compound & theory & interface energy per unit area [J/m^2] \\
\hline
TiRe/GaN (000-1) contact & ML-r2SCAN & 1.23 \\
ReO3/BeTe (110) contact & ML-r2SCAN & -2.70 \\
ScSe/ZnS (001) contact & ML-r2SCAN & -0.81 \\
TiNi2Ga/H-terminated diamond (111) contact & ML-r2SCAN & 0.58 \\
TiCr2/In2AsP (110) contact & ML-r2SCAN & 0.14 \\
CoSn2 on AlGaSb2(001) & ML-r2SCAN & 0.59 \\
Ni/diamond (110) contact & ML-r2SCAN & 3.66 \\
MoAl5/InGaAs2 (110) contact & ML-r2SCAN & 1.02 \\
Er5Si3/c-BN (001) contact & ML-r2SCAN & 2.81 \\
Nb3Ga on 4H-SiC(0001) & ML-r2SCAN & 1.47 \\
IrGe/β-Ga2O3 (001) contact & ML-r2SCAN & 1.48 \\
Ir2P/In2AsP (110) contact & ML-r2SCAN & 0.80 \\
CaBi2/GaP (001) contact & ML-r2SCAN & 0.04 \\
ScSi/H-terminated diamond (111) contact & ML-r2SCAN & 0.42 \\
CuS2/ZnO (0001) contact & ML-r2SCAN & 0.86 \\
V3Si/AlSb (110) contact & ML-r2SCAN & 1.23 \\
TiPt3/AlN (10-10) contact & ML-r2SCAN & 1.98 \\
ZrN on InAlAs2(110) & ML-r2SCAN & 1.48 \\
Ta5Sb4 on InP(110) & ML-r2SCAN & 0.88 \\
HfPt3 on InAlAs2(110) & ML-r2SCAN & 0.98 \\
Ni3Ga/c-BN (001) contact & ML-r2SCAN & 4.23 \\
TaPd2/3C-SiC (110) contact & ML-r2SCAN & 1.88 \\
HfSi2/GaP (001) contact & ML-r2SCAN & 0.25 \\
PdSn4/AlP (001) contact & ML-r2SCAN & 0.81 \\
IrO2/AlP (110) contact & ML-r2SCAN & -5.02 \\
RhTe/Cd2SeTe (001) contact & ML-r2SCAN & 0.49 \\
VP/H-terminated diamond (001) contact & ML-r2SCAN & 2.22 \\
LaSi/O-terminated diamond (111) contact & ML-r2SCAN & -5.91 \\
Rh3Se8/4H-SiC (0001) contact & ML-r2SCAN & 1.46 \\
PdSn3/Si (110) contact, with segregated Se & ML-r2SCAN & 0.52 \\
RuO2 on H-terminated diamond(001) & ML-r2SCAN & 1.25 \\
PtGe/AlAs (001) contact & ML-r2SCAN & 0.57 \\